Compound & Symmetry & Case & Method & Remark & Result \\
\hline
monoclinic YAgTeSe$_6$ & C2 & - & ML-r²SCAN+rVV10 & without LO-TO splitting & maximum zone-center phonon frequency (no LO-TO splitting) 222 1/cm \\
ZnPbO3 & R3c & interstitial Pb & ML-DD-RSH-CAM & further charges may be stable & ε(+1/0) − E$_v$ 2.09 eV \\
cubic ordered CdTe$_{0.25}$S$_{0.75}$ & P$\bar{4}$3m & Cd diffusing interstitially, ion charge: 2, path: the easiest & ML-HSE06 on a learned potential's paths & - & migration barrier 0.46 eV \\
tetragonal BeCdSi$_2$N$_4$ & I$\bar{4}$ & missing Si atom, at the allowed chemical potentials that minimize its formation energy & ML-r²SCAN with HSE06 band edges & further charges may be stable & energy of defect formation with the Fermi level at the gap centre 7.09 eV \\
TiN(001) on top of zinc blende-structured BN(110) & - & - & ML-r²SCAN+rVV10 with HSE06 band edges & - & n-type Schottky barrier 1.80 eV \\
tetragonal AlAgHg$_2$Se$_4$ & I$\bar{4}$2m & neutral missing Al atom, in the aluminum-rich limit & ML-r²SCAN & - & formation enthalpy 4.20 eV \\
monoclinic PbSr$_7$Dy$_4$O$_{12}$Cl$_4$ & Cm & - & ML-r²SCAN+rVV10 & - & incompressibility 80 GPa \\
Li(110) on top of Mo$_2$B(101) & - & - & ML-r²SCAN+rVV10 & this method failed a lab check & separation work 2.42 J/m2 \\
rhombohedral Bi$_2$SnTe$_4$ & R$\bar{3}$m & - & ML-HSE & - & estimated E$_{gap}$ 0.73 eV \\
amorphous In69Y31 oxide & - & - & ML-r²SCAN+rVV10 & a learned potential made the glass & E-modulus 108 GPa \\
orthorhombic BaAl$_4$O$_7$ & Pmn2$_1$ & - & ML-r²SCAN & - & optical dielectric constant 2.81 \\
Mn$_3$Nb–amorphous HfO$_2$ interface & - & - & ML-r²SCAN & a learned potential made the glass & ideal work of separation with unrelaxed surfaces 2.97 J/m2 \\
largely disordered LaRe–amorphous HfSiO$_4$ interface, interfacial oxygen 7 nm⁻² & - & - & ML-r²SCAN & a learned potential made the glass; this method failed a lab check & effective work function 3.53 eV \\
rhombohedral Mn$_2$GaNpBr$_6$ & R3 & - & ML-HSE & - & estimated E$_{gap}$ 3.27 eV \\
cubic ReAs & P2$_1$3 & missing As atom, at the allowed chemical potentials that minimize its formation energy & ML-r²SCAN+rVV10 with HSE06 band edges & further charges may be stable & energy of defect formation with the Fermi level at the gap centre 3.02 eV \\
Ir(001) on top of NaF(001) & - & - & ML-r²SCAN+rVV10 with HSE06 band edges & - & n-type Schottky barrier 4.92 eV \\
SnRh–amorphous Al$_2$O$_3$ interface & - & - & ML-r²SCAN & a learned potential made the glass & ideal work of separation with unrelaxed surfaces 0.43 J/m2 \\
PdCoO$_2$ in contact with Si(111), with Bi segregation & - & - & ML-r²SCAN & - & interfacial energy -3.82 J/m2 \\
Si$_{1-x}$Ge$_x$ (x = 0.875)–ZnSe$_{1-x}$Te$_x$ (x = 0.3125) heterointerface on a (001) GaAs substrate & - & - & ML-HSE06 + spin-orbit coupling & this method failed a lab check & valence-band edge of Si$_{0.125}$Ge$_{0.875}$ above that of ZnSe$_{0.6875}$Te$_{0.3125}$ 0.89 eV \\
tetragonal AlAuP & I4/mmm & - & ML-r²SCAN+rVV10 & - & heat of formation -0.22 eV atom⁻¹ \\
ML PtS$_2$ supported on Au(100) & - & - & ML-r²SCAN+rVV10 with HSE06 band edges & this method failed a lab check & n-type Schottky barrier 0.91 eV \\
monoclinic Y$_2$SrVO$_6$ & P2$_1$/c & - & ML-r²SCAN+U & without LO-TO splitting & maximum zone-center phonon frequency (no LO-TO splitting) 703 1/cm \\
La6Ti5 & P-31c & (10-11) surface & ML-r²SCAN & - & work function 2.86 eV \\
HfRh in contact with Si(111), with S segregation & - & - & ML-r²SCAN with HSE06 band edges & this method failed a lab check & n-type Schottky barrier 0.45 eV \\
cubic MoSCl & F$\bar{4}$3m & - & ML-r²SCAN+rVV10, without spin-orbit coupling, averaged at 300 K, over all directions & - & mean hole effective mass m$_h$* 10.5 m_0 \\
orthorhombic Ag$_2$SnTe$_3$(110) surface & Cmce & - & ML-r²SCAN+rVV10 & - & E$_{vac}$ − E$_{VBM}$ 5.18 eV \\
Fm$\bar{3}$m NdSb(100)/P6$_3$/mmc Na$_3$P(0001) & - & - & ML-r²SCAN+rVV10 with HSE06 band edges & this method failed a lab check; 4f levels left out & n-type Schottky barrier 0.36 eV \\
amorphous (TiO$_2$)$_{0.936}$(Nb$_2$O$_5$)$_{0.064}$ & - & - & ML-r²SCAN & a learned potential made the glass & static relative permittivity 32.0 \\
AgTaO3/K0.5Ag0.5NbO3 on SrHf0.5Ti0.5O3(001) & - & - & an ML model of a dielectric-dependent hybrid + spin-orbit coupling & this method failed a lab check & valence-band edge of AgTaO$_3$ above that of K$_{0.5}$Ag$_{0.5}$NbO$_3$ 0.14 eV \\
monoclinic K$_3$Ca$_2$IrO$_6$ & C2/m & - & ML-r²SCAN & - & effective hole mass 8.1 m_0 \\
tetragonal NaCd$_2$GaSe$_4$ & I$\bar{4}$2m & - & ML-r²SCAN & - & electron band mass 0.156 m_0 \\
Cs2Rb3Ca2Ta2O8F3 & C2/m & - & ML-PBE0 & - & heat of formation -2.82 eV atom⁻¹ \\